Machine-learning estimates for materials that may not exist:

At the ML-r²SCAN+rVV10 level, the Pm$\bar{3}$m BaZrO$_3$(110)/I4/mcm CuAl$_2$(110) interface (remark: this method failed a lab check) shows a work per unit area to separate the interface into two free surfaces of 1.6 J m-2.

According to ML-r²SCAN+rVV10, a-S-Ge-Sn (19 at.% Ge and 12 at.% Sn, balance S) (remark: a learned potential made the glass) has a mass density (ρ) of 3.0 g/cm^3.

At the ML-r²SCAN+rVV10 level, Si2Sb9Ir4S9O17 (P3m1) shows an E$_{form}$ of -1.2 eV atom⁻¹.

According to ML-r²SCAN+rVV10, a ZnO(10$\bar{1}$1) slab (#191) (from the bulk band edges) has a VBM depth below vacuum of 5.6 eV.

At the ML-r2SCAN level, Ni$_2$ZnSn (#225) shows a compression modulus of 157 GPa.

At the ML-r2SCAN level, a dilute Ga solute in Mo (Pm-3n) shows a solution energy E$_{sol}$ (elemental solute reference) of -0.4 eV.

According to ML-r²SCAN+rVV10 with HSE06 band edges, the 1L-Sb$_2$Te$_3$/CoSi$_2$(110) interface (remark: this method failed a lab check) has an E$_c$ − E$_F$ at the interface of -0.1 eV.

According to ML-r2SCAN, Ba$_6$TcRu (#148) has a shear modulus G of 7 GPa.

At the ML-r2SCAN level, a BaCuSn$_2$(151) slab (#63) shows an OH adsorption energy using the regularized-restored SCAN (r²SCAN) functional of -1.1 eV.

According to ML-r2SCAN, a Ni$_2$Pb(210) slab (#62) has a CO adsorption energy using the regularized-restored SCAN (r²SCAN) functional of -2.0 eV.

At the ML-r2SCAN level, CuY2SiO6 (P1) shows a conduction-band effective mass of 14 m0.

According to ML-r2SCAN, Ca2Cd2Pd2Br3F9 (P63mc) has an E$_{form}$ of -2.4 eV atom⁻¹.

According to ML-r2SCAN, Zr$_7$MoN$_8$ (#215) has an E$_{form}$ of -1.7 eV atom⁻¹.

At the ML-r²SCAN+rVV10 level, amorphous Hf46Y27Al14P13 oxide (remark: a learned potential made the glass) shows a formation energy relative to the pure elements of -3.6 eV atom⁻¹.

At the ML-r²SCAN+rVV10 level, monolayer MoSi2N4 on Pd(100) shows an unrelaxed work of adhesion of 0.7 J m-2.

According to ML-r2SCAN, La solute in Mo at 600 K has a free energy of grain boundary segregation of -2.2 eV.

At the ML-r²SCAN with HSE06 band edges level, TaN on β-Ga2O3(001) (remark: this method failed a lab check) shows an E$_c$ − E$_F$ at the interface of 0.1 eV.

According to ML-r²SCAN+rVV10 with HSE06 band edges, the interface between TiAl(101) and GaPO$_4$(01$\bar{1}$2) (berlinite type) has an E$_c$ − E$_F$ at the interface of 2.1 eV.

At the ML-r2SCAN level, amorphous silicon yttrium boron oxide (Y/(Si+Y+B) = 0.25, B/(Si+Y+B) = 0.1) (remark: a learned potential made the glass) shows a static relative permittivity of 6.9.

At the ML-HSE06+SOC level, the junction between AlAs$_{1-x}$P$_x$ (x = 0.5) and AlAs$_{1-x}$P$_x$ (x = 0.25) on AlAs$_{0.5}$P$_{0.5}$(001) (remark: this method failed a lab check) shows a valence band lineup (AlAs$_{0.5}$P$_{0.5}$ measured from AlAs$_{0.75}$P$_{0.25}$) of -0.2 eV.

According to ML-r²SCAN+rVV10 with HSE06 band edges, I$\bar{4}$2m Cu$_2$HgSiTe$_4$(001) covered by Pnma TiSi(210) (remark: this method failed a lab check) has an E$_c$ − E$_F$ at the interface of 0.2 eV.

According to ML-r2SCAN, Ca$_4$AgAl$_3$ (#31) has a shear modulus G of 19 GPa.

According to ML-r2SCAN, a FeCo$_3$Ni$_3$(10$\bar{1}$1) slab (#160) has a WF of 4.5 eV.

At the ML-r²SCAN+rVV10 level, amorphous titanium silicon yttrium oxide (Si/(Ti+Si+Y) = 0.44, Y/(Ti+Si+Y) = 0.08) (remark: a learned potential made the glass) shows a mass density (ρ) of 3.2 g/cm^3.

According to ML-r2SCAN, SrIr2Al3 (P6/mmm) has a predicted electronic band gap of 0.0 eV.

According to ML-r²SCAN+D3, a-S-Si (12 at.% Si, balance S) (remark: a learned potential made the glass) has a predicted E$_g$ excluding tail states of 2.6 eV.

According to ML-r2SCAN, MgB$_2$O$_4$ (#14) has a valence-band hole effective mass of 5 m0.

At the ML-r2SCAN level, Tl2Rh5O10 (P21/m) shows a compression modulus of 64 GPa.

At the ML-r²SCAN+rVV10 with HSE06 band edges level, Pnma GdAlO3(100) on I-4 Cu2ZnSnS4(001), fit 3 (remark: 4f levels left out) shows a valence band lineup (GdAlO$_3$ measured from Cu$_2$ZnSnS$_4$) of -2.9 eV.

At the ML-r²SCAN with HSE06 band edges level, the InAs(110)/PdCu$_3$ interface (remark: this method failed a lab check) shows an E$_c$ − E$_F$ at the interface of -0.4 eV.

At the ML-r²SCAN+rVV10 with HSE06 band edges level, I$\bar{4}$ Cu$_2$ZnSnSe$_4$(100) covered by C2/m CuAl(001) (remark: this method failed a lab check) shows an E$_c$ − E$_F$ at the interface of 0.2 eV.